Estimates, from a fitted model

# ML-estimated modulus of compression [gigapascals]; ML-estimated Debye temperature θ_D [kelvin]
Ba4SbW2N7: 74 245
Ir0.3Ru0.7: 320 495
Cl3LiMg: 31 323
Rb2MnBeF8: 28 256
Nd0.04Mn2.96S4: 54 321
Y3Ge3N7: 150 504
CoMoAs2: 150 384
CoNi2 [Immm]: 190 461
FeN2: 230 758
Ce2IO10: 38 258
VB1.94O0.06: 260 1081
RhB4: 240 707
Ce2Nb2Co5: 140 245
Ba5As3 [P63/mcm]: 34 174
Sr2NbCr3O7: 120 446
Be3SiH2 [Cmcm]: 61 808
FeCO3F: 60 453
Nb2S5: 46 293
PrPRu: 120 284
B7As2H9N2: 12 285
SrIn2Se4: 33 196
C50N2 [P-4n2]: 160 1165
KMn2O6: 43 322
TaSiTe: 48 231
ZnCoSiO4: 140 530
Na2NiO4: 60 413
ZrTaPd: 160 257
CsLiZnFeI6: 14 123
Ti3Al1.1C1.3O0.5: 170 698
YCo: 78 292
I2O7: 28 275
Mg0.997Al1.991Cr0.002Zn0.01O4: 200 870